Surrogate-model predictions

Fm-3m Ir(110) on Pm-3n Nb3Ge(110) by ML-predicted r²SCAN+rVV10 → work of separation W$_{sep}$ 6.3 J/m²
Fd-3m TiW(111) [bcc (111)] on P3121 BeF2(10-11) by ML-predicted r²SCAN+rVV10 (remark: this method failed a lab check: work of separation) → work of separation W$_{sep}$ 1.3 J/m²
I4/mmm VNi3(001) on Fd-3m ZnAl2O4(100) by ML-predicted r²SCAN+rVV10 (remark: this method failed a lab check: work of separation) → work of separation W$_{sep}$ 3 J/m²
cubic HfRu(100) on rhombohedral BaTiF$_{6}$(10$\bar{1}$0) by ML-predicted r²SCAN+rVV10 (remark: this method failed a lab check: work of separation) → work of separation W$_{sep}$ 1.3 J/m²
trigonal HfSe$_{2}$(0001) on rhombohedral B(10$\bar{1}$1) by ML-predicted r²SCAN+rVV10 → work of separation W$_{sep}$ 1.1 J/m²
body-centered cubic Nb(110) on rhombohedral PtTe(0001) by ML-predicted r²SCAN+rVV10 → work of separation W$_{sep}$ 2.3 J/m²
orthorhombic Cu$_{2}$SnTe$_{3}$(010) on trigonal Ag$_{2}$F(10$\bar{1}$0) by ML-predicted r²SCAN+rVV10 → work of separation W$_{sep}$ 0.7 J/m²
Pnnm OsAs2(010) on P-421m BaSe3(001) by ML-predicted r²SCAN+rVV10 → work of separation W$_{sep}$ 1.1 J/m²
CoAl(110) on TiO2(100) (rutile structure) by ML-predicted r²SCAN+rVV10 (remark: this method failed a lab check: a work of adhesion's change between two substrates) → work of separation W$_{sep}$ 1.2 J/m²
hexagonal Tc(10$\bar{1}$1) on TiSi$_{2}$(021) (Cmcm) by ML-predicted r²SCAN+rVV10 → work of separation W$_{sep}$ 4.5 J/m²
rhombohedral AlF$_{3}$(10$\bar{1}$1) on tetragonal TeO$_{2}$(101) by ML-predicted r²SCAN+rVV10 → work of separation W$_{sep}$ 0.3 J/m²
tetragonal Ir$_{3}$Si(110) on orthorhombic CuTe(001) by ML-predicted r²SCAN+rVV10 → work of separation W$_{sep}$ 1.8 J/m²
cubic RuAl(110) on tetragonal BaHfN$_{2}$(001) by ML-predicted r²SCAN+rVV10 (remark: this method failed a lab check: work of separation) → work of separation W$_{sep}$ 1.1 J/m²
L12 NbRh$_{3}$(110) on orthorhombic ZnSb(100) by ML-predicted r²SCAN+rVV10 (remark: this method failed a lab check: work of separation) → work of separation W$_{sep}$ 3 J/m²
hexagonal YSi$_{2}$(11$\bar{2}$0) on trigonal La$_{2}$O$_{2}$S(0001) by ML-predicted r²SCAN+rVV10 (remark: this method failed a lab check: work of separation) → work of separation W$_{sep}$ 1.4 J/m²
tetragonal YSi$_{2}$(001) on tetragonal Zr$_{3}$Te(110) by ML-predicted r²SCAN+rVV10 → work of separation W$_{sep}$ 3.7 J/m²